Machine-learning estimates, not calculations

{"formula": "Si-I", "case": "Cl interstitial adjacent to Zn at a substitutional site", "xc": "ML-predicted hybrid DFT (HSE06)", "remark": "shallow levels aren't counted", "ε(+/0) − Ev [eV]": 0.2}